Calculated results with some random noise added

Formula, Space group, System, Functional, Remark, Result
monoclinic hafnium oxide, "P2_1/c, no. 14", (Ba_Hf + Lu_Hf) complex, approximate HSE, -, binding energy (positive if they attract) (Fermi level at mid-gap) -0.34 eV
4H-silicon carbide, -, (Be_Si + N_C) complex, approximate HSE, -, binding energy (positive if they attract) (between neutral defects) 4.16 eV
wurtzite GaN, P63mc, C on Ga's site next to interstitial N, approximate HSE, -, transition level above valence band (+1/0) 1.6 eV
alpha-Al2O3, R-3c, Mg on Al's site next to Mg on Al's site, approximate HSE, -, transition level below conduction band (-1/-2) 6.52 eV
2H-aluminum nitride, -, (B_Al + Va_Al) complex, approximate HSE, B_Al–v_Al can rearrange into a lower defect; v_Al can rearrange into a lower defect, binding energy (positive if they attract) (between neutral defects) 0.74 eV
cubic boron arsenide, "F-43m, no. 216", (As_B + H_i) complex, approximate HSE, -, transition level above valence band (0/-1) 1.33 eV
c-boron nitride, -, (Mg_B + Va_B) complex, approximate HSE, Mg_B–v_B can rearrange into a lower defect, binding energy (positive if they attract) (Mg_B(-1) + v_B(-2) → Mg_B–v_B(-3)) 0.31 eV
LiTaO3, R3c, "W migration by the interstitial mechanism, rhombohedral, charge +6", approximate r²SCAN, "In r2SCAN a form with the displaced host atom further from the guest, or the host further rearranged, lies up to 0.2 eV below the lowest compact form; In r2SCAN the search met a form with two or more host atoms on other elements' sites, 3.4 eV under the path's top; The lowest form's or the saddle's largest moves, in the smaller cell and then in HSE06, add up to over 0.8 Å, so HSE06's value is less sure", migration barrier (in all three dimensions) 4.12 eV
alpha-quartz SiO2, P3221, S on O's site next to interstitial Na, approximate HSE, -, transition level below conduction band (0/-1) 2.62 eV
ZB gallium arsenide, -, (Se_As + Sn_Ga) complex, approximate HSE, -, binding energy (positive if they attract) (Se_As(+1) + Sn_Ga(+1) + 2 e⁻ → Se_As–Sn_Ga(0)) -0.11 eV
β-gallium oxide, "C2/m, no. 12", (Si_Ga + Sn_Ga) complex, approximate HSE, -, binding energy (positive if they attract) (Si_Ga(+1) + Sn_Ga(+1) → Si_Ga–Sn_Ga(+2)) -0.3 eV
2H-molybdenum disulfide, -, (N_S + Va_S) complex, approximate HSE, N_S–v_S(-2) has its parts in two layers; at or just beyond a band edge in HSE06, transition level above valence band (-1/-2) 1.78 eV
bixbyite In2O3, Ia-3, Sn on In's site next to interstitial H, approximate HSE, -, binding energy (positive if they attract) (Fermi level at mid-gap) -0.04 eV
silicon, "Fd-3m, no. 227", "migration of the S_Si–Va_Si pair, diamond-cubic, neutral", approximate r²SCAN, "By r2SCAN's final energies the form with 2 unpaired electrons is 0.03 eV lower, but its own barrier failed a test; By HSE06's final energies the form with 2 unpaired electrons is 0.12 eV lower, but its own barrier failed a test", migration barrier (in all three dimensions) 2.03 eV
tungstenite (tungsten disulfide), "P6_3/mmc, no. 194", (Ta_W + Va_W) complex, approximate HSE, -, binding energy (positive if they attract) (Fermi level at the valence band's top) 0 eV
IGZO, "P2/m, no. 10", "(Al_Ga + Al_Zn) complex, modeled as an ordered alloy", approximate HSE, -, binding energy (positive if they attract) (Fermi level at the conduction band's bottom) 0.23 eV